Estimates from a network trained on simulations for known or invented materials (not first-principles results).

ML-DFT (r2SCAN) predicts that Co2B on AlGaN2(10-10) has a γ_int of 2.58 J/m2. ML-DFT (r2SCAN) predicts that amorphous GeAsSeS (atomic ratio Ge:As:Se:S = 37:29:17:17) (remark: a learned potential made the glass) has a dielectric constant κ (static) of 16.3. ML-DFT (r2SCAN) predicts that Zr6Hf3Si2GeO24 (Pmm2) has a static dielectric constant κ of 25.9. ML-DFT (r2SCAN) predicts that MnAu2CuO4 (P1) has an ε_elec from r2SCAN of 10.7. ML-r2SCAN with HSE06 band edges predicts that a FePt contact on InGaP2(110) (remark: this method failed a lab check) has a Schottky barrier height for electrons of 0.84 eV. ML-r2SCAN+rVV10 gives a film of zircon-type YVO4(100) on monoclinic Ga2S3(010) (remark: this method failed a lab check) an interfacial work of separation of 0.69 J/m2. ML-r2SCAN+rVV10 gives the Ru(0001)/GaS monolayer contact an unrelaxed work of adhesion of 1.23 J/m2. ML-r2SCAN+rVV10 predicts that HfLi2Na2Te4 (C222) has a ΔH_f of -1.04 eV/atom. ML-HSE06+SOC gives the In0.625Al0.375As0.5625P0.4375/GaAsSb (Sb fraction 0.3125) heterojunction (substrate: InP(110)) (remark: this method failed a lab check) a conduction band lineup (second layer measured from the first layer) of -0.26 eV. ML-DFT (PBEsol) predicts that TiZrGaN3 (Imm2) has a bulk elastic modulus of 197 GPa. ML-DFT (r2SCAN) gives amorphous Sr19.4Si13.2Zr6.6Al2.1O52.3N6.5 (remark: a learned potential made the glass) a dielectric constant κ (static) of 11.9. ML-r2SCAN+rVV10 predicts that amorphous Y43Al29Si28 oxide (remark: a learned potential made the glass) has an E of 106 GPa. ML-r2SCAN+rVV10 with HSE06 band edges predicts that Al incorporated on the Te sublattice in CaBa2Te3 (P-3m1) (growth conditions giving the lowest defect formation energy) (remark: further charges may be stable) has a midgap formation energy of 2.27 eV. ML-r2SCAN+rVV10 gives amorphous Ge41Ag37Te22 (remark: a learned potential made the glass) a mass density of 6.97 g/cm^3. ML-DFT (r2SCAN) predicts that Nb13AgO33 (C2/m) has an effective mass (holes) of 9.4 m0. an ML model of a learned potential predicts that amorphous Si19.2Sr12.1Al10.4O42.5N15.7 has a mass density of 3.32 g/cm^3.